Machine-learning estimates, not calculations

## rutile TiO2, single Ca atom replacing Ti as a nearest neighbour of interstitial N
surrogate HSE06 results
remark: shallow levels aren't counted
transition level for -2/-3 relative to the VBM: 2.21 eV